The following values are all machine-learning estimates of the named functional's results, rather than calculations or measurements. Some random noise has been added.

Entry for a single In atom replacing Ge at the plane of contact between TiAl and Ge(111) (remark: an idealized interface): ML-r2SCAN segregation energy (dopant energy at the best interface site minus that inside the semiconductor) = -1.1 eV.
If you need the segregation energy (final minus initial energy as the dopant leaves the semiconductor interior for the best interface site) for P occupying one Si site at the Gd3Si5/Si(110) interface (remark: an idealized interface), ML-r2SCAN gives -1.5 eV.
Note on a single H interstitial in the interfacial region of NbGa3/SiGe(001) (remark: an idealized interface): solute segregation energy (energy with the dopant at its preferred interface site less that with it in the semiconductor) with ML-r2SCAN is about -1.0 eV.
If ML-r2SCAN is used for an interstitial Li atom in the interfacial region of Nb3Ga2 (relaxed from COD 1523839)/Si(110) (remark: an idealized interface), the resulting segregation energy (energy change on moving the dopant from inside the semiconductor to its most stable interface site) is -0.89 eV.
When one Zn atom in an interstitial position sitting between the Sc5Si3 film and the SiGe(001) surface (remark: an idealized interface) is treated with ML-r2SCAN, the bulk-to-interface segregation energy is -2.32 eV.
Next is an interface between amorphous Zr0.6Tm0.4O1.54N0.17 and Si(001) containing a single Cl interstitial (remark: an idealized interface; a learned potential made the glass), where ML-r2SCAN puts the solute segregation energy (energy with the dopant at its preferred interface site less that with it in the semiconductor) at -3.27 eV.
Turning to an interface between amorphous Al0.6Hf0.4O1.7 and SiGe(001) containing Li at an interstitial site (remark: an idealized interface; a learned potential made the glass), the ML-r2SCAN dopant segregation energy (best interface site relative to the semiconductor interior, negative if the interface is preferred) amounts to -2.2 eV.
Within ML-r2SCAN, the interface segregation energy for HfRu (relaxed from COD 1538250) on Si(110) with the B_Si substitutional defect at the interface (remark: an idealized interface) comes to about -0.5 eV.
Evaluating the interfacial segregation energy (energy at the preferred interface site, taking the semiconductor interior as zero) for the amorphous SnO2/Si(001) interface with the Ga-on-Si substitution (remark: an idealized interface; a learned potential made the glass) with ML-r2SCAN gives -0.1 eV.
